# Machine-learning estimates for materials that may not exist

We ran ML-vdW-DF-cx on tetragonal Re2Tc2SnP [P4/nmm, #129] and found that its estimated band gap is 0.00 eV.